Approximate values: calculated results with some random noise added.

In the case of Mo migration by the vacancy mechanism in Al (Fm-3m, fcc, on Al's site, paired with a vacancy of Al), the binding energy of the solute-vacancy pair (positive when bound) from approximate DFT (r2SCAN) is 0.16 eV.
The binding energy of the solute-vacancy pair (positive when bound) obtained with approximate DFT (r2SCAN) for Au migration by the vacancy mechanism in Ir (Fm-3m, fcc, on Ir's site, paired with a vacancy of Ir) is about 0.3 eV.
The table lists the approximate PBE0 pair binding energy ((B(Si)–P(Si)) (q = -2) from B(Si) (q = -1) + P(Si) (q = -1), isolated defects minus complex) for B on Si's site next to P on Si's site in β-Si3N4 (P63/m) as -0.2 eV.
If approximate DFT (r2SCAN) is used for Be in place of Ge or Si at the interface of Si0.5Ge0.5 on Si(001) (0.84×10¹⁴ per cm²) (remark: the alloy is an ordered stand-in), the resulting segregation energy from bulk Si0.5Ge0.5 is about 0.12 eV.
Using approximate hybrid DFT (HSE06), we find that the pair binding energy (Fermi level at the conduction band minimum, isolated defects minus complex) for a vacancy on the N sublattice next to antisite O on the N sublattice in sinoite (disilicon dinitride oxide) (remark: some electrons of O_N(-3) may be the host's own; v_N can rearrange into a lower defect) is -0.8 eV.
For a vacancy on the Hf sublattice next to Ti replacing Hf in hafnon (hafnium orthosilicate) (remark: Ti_Hf–v_Hf(-4) may not be converged; v_Hf(-4) may not be converged), approximate hybrid DFT (HSE06) gives the pair binding energy (Fermi level in the middle of the gap, isolated defects minus complex) as 0.54 eV.
In the case of BiOCl on MoSSe (remark: this method failed a lab check: barrier for holes), the ΔE_v (MoSSe relative to BiOCl) from approximate r2SCAN+rVV10 with HSE06 band edges is 3.18 eV.
For a system consisting of In0.5625Ga0.4375As/GaAs0.5Sb0.5 on In0.6875Al0.3125As(001), the approximate HSE06 + spin-orbit coupling ΔE_c (GaAs0.5Sb0.5 relative to In0.5625Ga0.4375As) is 0.48 eV.
Next is Re replacing W next to Cl replacing Se in 2H-tungsten diselenide (remark: the donor level of Re_W is probably too deep), where approximate hybrid DFT (HSE06) puts the pair binding energy ((Cl(Se)–Re(W)) (q = +1) from Cl(Se) (q = +1) + Re(W) (q = 0), isolated defects minus complex) at about 0.3 eV.
The approximate r2SCAN with HSE06 band edges data give the n-type Schottky barrier for Au deposited on InP(100) (remark: this method failed a lab check: a barrier's change between two contacts on one III–V crystal; this method failed a lab check: a barrier's change between two nitrides or other such compounds on Si or Ge) as 0.3 eV.
System: migration of the Zr(Hf)–V(Hf) pair in monoclinic hafnia (P2_1/c, -4 charge state); functional: approximate hybrid DFT (HSE06); maximum E_saddle among steps that move the dopant: 1.63 eV.
For a vacancy on the Si sublattice next to B replacing Si in 4H-silicon carbide (remark: B_Si–v_Si can rearrange into a lower defect), the (2−/3−) charge transition level below the CBM at the approximate hybrid DFT (HSE06) level of theory is about -0.05 eV.
This section concerns the RuSi(100) [P2_13]/Si2CN4(100) [Aea2] heterojunction, whose ΔE_v (RuSi relative to Si2CN4) in approximate r2SCAN+rVV10 with HSE06 band edges is 1.9 eV.
Note that the approximate r2SCAN+rVV10 with HSE06 band edges ΔE_c (RhF3 relative to HfZrO4) for the RhF3(01-12) [R-3c]/HfZrO4(001) [P2_1] [ferroelectric hafnia (100)] heterojunction is about -2.12 eV.
The value we adopt for the approximate r2SCAN+rVV10 with HSE06 band edges n-type Schottky barrier of a film of Ag3Sn(001) [Pmmn] on CdZnTe2(001) [P-4m2] [zincblende (100)] (remark: this method failed a lab check: a barrier's change between two metals on one substrate) is 1.32 eV.
In the case of SiO2(100) [P4_12_12] covered by AlInAs2(112) [P-4m2] [zincblende (110)], the work of separation per unit area from approximate r2SCAN+rVV10 is 1.67 J/m^2.
With the approximate DFT (r2SCAN) functional, the dopant energy on the Si lattice site in the third Si atomic layer from the interface, relative to the primary interface site for substitutional Te on Ge or Si sites at the Si0.5Ge0.5/Si(111) interface (sheet concentration of 1.95×10¹⁴ atoms/cm²) (remark: the alloy is an ordered stand-in) works out to 0.05 eV.
